# ML estimates for real and hypothetical materials (not calculations)

Task: estimate the ML-DFT (r2SCAN) result for hexagonal lanthanum platinum silicide (La₂PtSi₃) (space group P6/mmm).
Answer: Young's modulus 165 GPa

Task: estimate the ML-DFT (r2SCAN) result for orthorhombic calcium manganese nitride (Ca₂MnN₂) (space group Cmc2₁).
Answer: Young's modulus 129 GPa